Approximate values from a learned model for known or invented materials (not calculations)

With ML-r2SCAN with HSE06 band edges, we obtain for Co2Si on AlGaN2(0001) (remark: this method failed a lab check) an electron barrier of 1.80 eV. Calculations on HfC on β-Ga2O3(100) with ML-r2SCAN with HSE06 band edges (remark: this method failed a lab check) yield an electron barrier of -0.02 eV. Calculations on the Zr<sub>2</sub>Pd/GaP(001) metal-semiconductor junction with ML-r2SCAN with HSE06 band edges (remark: this method failed a lab check) yield an electron barrier of 0.99 eV. Calculations on LaPt2 on GaP(110) with ML-r2SCAN with HSE06 band edges (remark: this method failed a lab check) yield an electron barrier of 1.24 eV.